Estimates, from a fitted model

# ML-estimated bulk modulus B [gigapascals]; ML-estimated volume per atom [Å³ per atom]; ML-estimated thermal conductivity κ [W/(m K)]; ML-estimated highest Γ-point phonon frequency [cm⁻¹]; ML-estimated modulus of rigidity [GPa]
BRh24O39 = 244 10.28 13.8 761 87
Re(Mo3S4)2 = 111 17.02 3.69 450 50.0
HInSc4O8 = 163 11.52 4.41 1240 67
Ir0.88Cu0.12O2 (space group P4_2/mnm) = 271 10.69 49.6 774 83
AsAuO2 = 39.3 15.69 3.13 764 17.9
In2SnPt (space group I-4m2) = 90 21.9 28.9 169 33.3
Cs2KAs7 (space group P21/c) = 13.3 34.7 0.66 310 7.0
NbSmS4 = 80 21.6 1.41 414 31.3
Eu3Al2(SiO4)3 = 145 11.48 4.46 933 83
O6PbRu2 = 105 13.22 5.2 675 39.7
Ba3ZnPd3Se7 = 48.3 25.6 0.68 238 21.1
Ga1.9Al0.1O3 = 186 10.43 8.0 782 82
LaSi1.68Pd2.32 = 119 17.79 19.2 332 51
TeI2N = 14.1 33.5 1.23 732 7.4
Sc2Al17 = 80 17.25 56 345 45.4
TlO4Br = 25.9 16.93 1.38 830 12.2
Zn0.3Fe0.7S = 64 18.79 4.05 375 26.8
Mg2V = 65 18.93 14.0 309 34.9
Pt2MnPd = 205 14.69 67 218 80
La0.3Nd0.7B6 (space group Pm-3m) = 173 10.13 75 1191 119
Gd1.96Bi0.04Te2O7 = 83 14.92 1.72 748 37.2
YbSb2Ru2 = 102 19.88 12.7 257 43.1
Cd3GaN = 75 18.02 6.4 347 33.8
SrH2SO5 = 47.3 11.40 1.35 2707 20.4
Si4Ir5 = 248 13.86 25.5 445 104
Fe4Nb2S9 = 54 17.69 2.31 427 30.4
ZnSi2 = 80 18.11 15.6 412 47.7
PrAs2Pt2 = 126 18.62 12.9 241 43.4
Sr2HgTe3 = 34.4 34.0 0.57 155 16.9
B3.8Si0.2C = 207 8.08 52 1494 171
Rb2AuAl = 13.7 40.4 16.3 247 4.82
Rh3Sn = 215 15.06 21.2 222 77